crystal; functional; unrelaxed work of separation W_sep [J m⁻²]
single-layer SnS/NbN (100); ML-r2SCAN+rVV10; 1.60